A fitted model's guesses for materials that may not exist (not first-principles results):

Mn4H17P9O23 (space group P1) by ML-r2SCAN+U -> B_0 21.0 GPa
TiVSi4Mo4 (space group P2/m, no. 10) by ML-DFT (r2SCAN) -> B_0 224 GPa
SrTe2 (space group P-1, no. 2) by ML-r2SCAN+U+rVV10 -> B_0 29.0 GPa
MgAu3Zn2 (space group Cmmm) by ML-DFT (r2SCAN) -> B_0 117 GPa
Pb3Lu5 (space group P63/mcm, no. 193) by ML-DFT (r2SCAN) -> B_0 67 GPa
Sr2BiRuO6 (space group P21/c) by ML-DFT (r2SCAN) -> B_0 135 GPa
Ba3Ca6CdIn4Se16 (space group P21) by ML-r2SCAN+rVV10 -> B_0 40.1 GPa
Tl6Te3S (space group C2/m) by ML-r2SCAN+rVV10 -> B_0 21.5 GPa
In5Tl4KSe10 (space group I4/m, no. 87) by ML-r2SCAN+rVV10 -> B_0 30.1 GPa
Hf3CsN4 (space group P63/mmc, no. 194) by ML-DFT (r2SCAN) -> B_0 159 GPa
In5Hf3 (space group Pmmm, no. 47) by ML-DFT (r2SCAN) -> B_0 98 GPa
Ag2Zr9B7As3 (space group P4mm, no. 99) by ML-DFT (r2SCAN) -> B_0 152 GPa
La2Ni3IrSi4 (space group P-4m2) by ML-DFT (r2SCAN) -> B_0 138 GPa
SnPtCa2O6 (space group P21/c, no. 14) by ML-DFT (r2SCAN) -> B_0 177 GPa
HfCa (space group Cmcm, no. 63) by ML-DFT (r2SCAN) -> B_0 38.2 GPa
Zn2Li2Si2O7 (space group Ama2, no. 40) by ML-r2SCAN+rVV10 -> B_0 95 GPa
Ga10Cu18Sb5Pd27 (space group P4/mmm, no. 123) by ML-DFT (r2SCAN) -> B_0 158 GPa
Ca2GeSe3 (space group Cm) by ML-r2SCAN+rVV10 -> B_0 49.4 GPa
NiMg2LaB8 (space group P6/mmm, no. 191) by ML-DFT (r2SCAN) -> B_0 163 GPa
Bi2In2Ca (space group P63/mmc, no. 194) by ML-r2SCAN+rVV10 -> B_0 38.4 GPa
Rb2O2H2SeCl4 (space group Cmc21) by ML-DFT (r2SCAN) -> B_0 14.2 GPa
Rh4TiZr2Hf (space group P1, no. 1) by ML-DFT (r2SCAN) -> B_0 175 GPa
CuMnTi2 (space group Cmmm, no. 65) by ML-DFT (r2SCAN) -> B_0 118 GPa
Pd4W3Sc (space group I4/mmm, no. 139) by ML-DFT (r2SCAN) -> B_0 225 GPa